Q: What does ML-r²SCAN give for Zr2ScCN2 in P-3m1?
A: The net magnetic moment is 0.000 μB per atom.